Provenance: each value below was estimated by a machine-learned model emulating the named method, and none was calculated or measured. Some random noise has been added.

Estimated DFT (r2SCAN) dopant segregation energy for W at an interstitial site at the junction of NiSb and Si(001) (remark: an idealized interface): about -3.3 eV.
Estimated r2SCAN+rVV10 puts the work of adhesion (energy per area to part the interface into relaxed surfaces, leaving the impurity where the energy is lower) for Cu(111) on B-terminated aluminium diboride-structured HfB$_2$(0001) with H at a coverage of 0.46 ML between them (remark: this method has passed no lab check, and failed one on pairs that react) at 2.17 J/m².
The table lists the estimated DFT (r2SCAN) bulk-to-interface transfer energy (dopant energy at the best interface site minus that in the semiconductor) for the Lu (hcp)/Si(001) interface with one Na atom in an interstitial position (remark: an idealized interface) as about -1.4 eV.
Turning to a Fe_Si-Sb_Si pair in β-N4Si3 (P6_3/m, #176), the estimated hybrid DFT (HSE06) binding energy E_b for neutral defects (positive means attraction) amounts to 4.4 eV.
With estimated hybrid DFT (HSE06), the pairing energy (neutral defects, positive means attraction) for a complex of indium incorporated on the boron sublattice and an iron interstitial in BN (#216) is 0.6 eV.
At the estimated DFT (r2SCAN) level, the segregation energy (best interface site versus semiconductor bulk, negative values favour pile-up) for an extra Ag atom between lattice sites sitting between the Yb$_3$Ge$_5$ film and the SiGe(001) surface (remark: an idealized interface) is -2.45 eV.
With estimated hybrid DFT (HSE06), the binding energy for neutral pair from neutral constituents (energy cost of separating the pair) for Ge on Si's site next to H on O's site in HfSiO4 (I41/amd) is about 0.6 eV.
